Machine-learned estimates follow: all values approximate what the named method would give, and none is a calculation or measurement. Some random noise has been added.

System: the 1NN complex of Cl at an interstitial site with one Sc atom in place of a host Si atom in silicon; functional: ML-HSE06; defect binding energy (pair and separate parts all uncharged, positive means bound): 2.4 eV.
Result for O occupying one Si site directly beside Nb at a site normally held by Si in silicon, ML-HSE06 level, binding energy (neutral pair relative to its separate neutral parts, positive if bound): 2.0 eV.
Note on Cr at an interstitial site bound to the Se2V complex in Ge (Fd-3m): attachment energy (one extra neutral interstitial joining a neutral cluster, positive if bound) with ML-HSE06 is 2.5 eV.
The value we adopt for the ML-HSE06 neutral complex binding energy of SiGe (F-43m) with Pt on the Ge sublattice sitting right next to a vacancy left by a missing Ge atom is 1.50 eV.
Entry for one Co atom in an interstitial position trapped by a vacancy decorated with two P on adjacent substitutional sites in Ge: ML-HSE06 sequential binding energy (energy with which the preformed neutral cluster holds one further neutral interstitial) = 4.0 eV.
Based on ML-HSE06, the capture energy (drop in energy on adding one neutral interstitial to the neutral cluster) for an extra Pt atom between lattice sites held at a vacancy with one In on neighbouring lattice sites in Ge is estimated at 3.0 eV.
We consider the dopant-decorated vacancy In3GaV in germanium, for which the ML-HSE06 total binding energy (fully separated minus clustered, neutral charge states throughout) is 3.8 eV.
